KNbO₂F₂ (space group #11); ML-DFT (r2SCAN); valence-band hole effective mass: 4 mₑ
Ru₄Zn₂SnGe (111) surface (space group #123); ML-r2SCAN+rVV10; electron work function: 4.6 eV
Al-terminated LiAlO₂(101) (γ-LiAlO2 structure) with a Be(0001) overlayer; ML-r2SCAN+rVV10 with HSE06 band edges; barrier height Φ_Bn: 2.9 eV
Mo₃Ag₂Si₆ (001) surface (space group #71); ML-DFT (r2SCAN); specific surface energy: 1.2 J/m2
F-43m ZnS(110) on top of P6₃/mmc AgCoO₂(10-10); ML-r2SCAN+rVV10 with HSE06 band edges; valence band step from the substrate to the film: 0.0 eV
Ge₁₅Sb₁₅Se₄₉S₂₁ glass; ML-r2SCAN+D3 (remark: a learned potential made the glass); formation energy per atom (ΔE_f): -0.2 eV/atom
Mg₃SnSe₄O₁₆ (space group #46), absolute temperature 300 K; ML-DFT (r2SCAN); lattice contribution to thermal conductivity in the isotopically pure limit: 2.0 W m-1 K-1
Mo₂N(100) (anti-anatase structure) with a Ta(110) overlayer; ML-r2SCAN+rVV10 (remark: this method failed a lab check); work of separation W_sep: 4.6 J/m2